Machine-learning estimates, not calculations

h-BN in P63/mmc, F on N's site next to Sn on B's site by surrogate HSE06 hybrid DFT -> binding energy ((F_N–Sn_B) (q = -1) from F_N (q = 0) + Sn_B (q = -1), positive = bound) 3.28 eV
tetragonal GeO2, Mo atom occupying a Ge lattice site neighboring a Cl atom occupying an O lattice site by ML-predicted HSE06 hybrid DFT -> binding energy ((Cl_O–Mo_Ge) (q = +2) from Cl_O (q = +1) + Mo_Ge (q = +1), positive = bound) -0.43 eV